ML-r²SCAN predicts that neutral V_I in Zr₃TiI in Cmcm (at the I-rich extreme) has a formation enthalpy of 3.06 eV.

ML-r²SCAN predicts that a neutral Sb vacancy in SbUO4 in C2/c (Sb-rich) has a formation enthalpy of 2.45 eV.

ML-r²SCAN gives neutral V_Si in CsBa₄Si₅ in Cmcm (at the Si-rich extreme) a formation enthalpy of 1.30 eV.

ML-r²SCAN predicts that a neutral Ca vacancy in Ca3Ta2 in R-3 (Ca-rich) has a formation enthalpy of 1.29 eV.